# Approximate values from a learned model for materials that may not exist (not first-principles results)

1. Sc2SiCa [Fm-3m]: ML-r²SCAN+rVV10 shear modulus 34 GPa
2. LiAg3Ta12O32 [P222]: ML-HSE06 formation energy -2.7 eV per atom